These calculated values have been blurred a little, so none is exact

With approximate DFT-HSE06, we obtain for a Re-on-W substitution paired with a missing Se atom in 2H-tungsten diselenide (remark: the donor level of Re_W is probably too deep) a binding energy of the complex (Re_W^{×} + v_Se′ ⇌ (Re_W-v_Se)′, positive means attraction) of 0.65 eV.
With approximate DFT-HSE06, we obtain for Nb on Hf's site next to Zr on Hf's site in monoclinic HfO2 (P21/c) a binding energy of the complex (Fermi level at the host's own trapped hole's level, positive means attraction) of -0.3 eV.
With approximate DFT-HSE06, we obtain for C on As's site next to C on As's site in cubic BAs (F-43m) a binding energy of the complex (p-type limit, EF = Ev, positive means attraction) of -0.06 eV.
Calculations on a S-on-As substitution paired with a Te-on-As substitution in CuAu-I ordered In0.5Ga0.5As (P-4m2, No. 115) (ordered mixed crystal) with approximate DFT-HSE06 yield a binding energy of the complex (EF = Ev + Eg/2, positive means attraction) of 0.05 eV.
Calculations on a Hf-on-La substitution paired with a Hf-on-La substitution in hexagonal lanthanum oxide with approximate DFT-HSE06 yield a binding energy of the complex (Hf_La^{•} + Hf_La^{•} ⇌ (Hf_La-Hf_La)^{••}, positive means attraction) of 0.25 eV.
Calculations on a S-on-As substitution paired with a Te-on-As substitution in GaAs (gallium arsenide) with approximate DFT-HSE06 yield a binding energy of the complex (p-type limit, EF = Ev, positive means attraction) of -0.55 eV.
Calculations on Au on Si's site next to interstitial Na in diamond cubic Si (Fd-3m) with approximate DFT-HSE06 yield a binding energy of the complex (Au_Si^{×} + Na_i^{•} ⇌ (Au_Si-Na_i)^{•}, positive means attraction) of -0.06 eV.
Calculations on C on Ga's site next to interstitial N in wurtzite GaN (P63mc) with approximate DFT-HSE06 yield a binding energy of the complex (C_Ga^{•} + N_i^{×} ⇌ (C_Ga-N_i)^{•}, positive means attraction) of 2.1 eV.
Calculations on a Sc-on-Hf substitution paired with an Y-on-Zr substitution in monoclinic ordered Hf0.5Zr0.5O2 (Pc, No. 7) (ordered mixed crystal) with approximate DFT-HSE06 yield a binding energy of the complex (neutral pair from neutral constituents, positive means attraction) of 1.36 eV.
Calculations on a Hf-on-Al substitution paired with an Y-on-Al substitution in alpha-alumina (R-3c, No. 167) with approximate DFT-HSE06 yield a binding energy of the complex (Hf_Al^{×} + Y_Al^{×} ⇌ (Hf_Al-Y_Al)^{×}, positive means attraction) of 0.65 eV.
With approximate DFT-HSE06, we obtain for a S-on-C substitution paired with F at an interstitial site in 4H-silicon carbide a binding energy of the complex (S_C^{×} + F_i′ ⇌ (S_C-F_i)′, positive means attraction) of 0.4 eV.
With approximate DFT-HSE06, we obtain for a N-on-O substitution paired with a N-on-O substitution in rutile tin dioxide a binding energy of the complex (N_O^{×} + N_O^{×} ⇌ (N_O-N_O)^{×}, positive means attraction) of -0.4 eV.
Calculations on a N antisite on the B site paired with a missing B atom in hexagonal boron nitride with approximate DFT-HSE06 (remark: N_B–v_B(+3) can rearrange into a lower defect; a lower state of N_B–v_B(+3) may be missing; N_B–v_B(+3) may not be converged; N_B(+2) may not be converged; v_B can rearrange into a lower defect) yield a binding energy of the complex (N_B^{••} + v_B^{×} + h⁺ ⇌ (N_B-v_B)^{•••}, positive means attraction) of 3.96 eV.
Calculations on a C-on-P substitution paired with a P antisite on the In site in InP (indium phosphide) with approximate DFT-HSE06 yield a binding energy of the complex (C_P′ + P_In^{×} ⇌ (C_P-P_In)′, positive means attraction) of 0.58 eV.
With approximate DFT-HSE06, we obtain for a P-on-Si substitution paired with a missing N atom in β-silicon nitride (remark: P_Si–v_N can rearrange into a lower defect) a binding energy of the complex (P_Si^{•} + v_N′ ⇌ (P_Si-v_N)^{×}, positive means attraction) of 2.76 eV.
Calculations on a Ca-on-Ga substitution paired with a Fe-on-Ga substitution in β-gallium oxide with approximate DFT-HSE06 yield a binding energy of the complex (Ca_Ga′ + Fe_Ga^{×} ⇌ (Ca_Ga-Fe_Ga)′, positive means attraction) of 0.1 eV.